formula & space group & method & result \\
\hline
strontium dihydroxide & P21/c, No. 14 & ML-r2SCAN & estimated rate of change of the minimum vertical gap with the natural logarithm of volume -5.1 eV \\
ZnPt & P63/mmc, No. 194 & ML-r2SCAN & ρ0λ along the best axis 8 ×10⁻¹⁶ Ω m² \\
cerium tritelluride & Pm-3m, No. 221 & ML-r2SCAN & imaginary part of the interband dielectric function at 0.5 eV 59 \\
MgCdPN3 & Pna21, No. 33 & ML-r2SCAN & mean polar LO phonon energy 77 meV \\